Machine-learning estimates, not calculations

MAX-phase Zr₂InN(101̄0)/rhombohedral As(0001) interface | surrogate r2SCAN+rVV10 | work of separation 1.2 J/m²
orthorhombic Te₂SO₇(110)/tetragonal ZnF₂(101) interface | surrogate r2SCAN+rVV10 | work of separation 0.7 J/m²
film of Nb(110) on W₂C(101) | surrogate r2SCAN+rVV10 (remark: this method has passed no lab check, and failed one on pairs that react) | work of separation 4.7 J/m²
P63/mmc Tc(10-10) on Im-3m Ta(100) | surrogate r2SCAN+rVV10 | work of separation 5.3 J/m²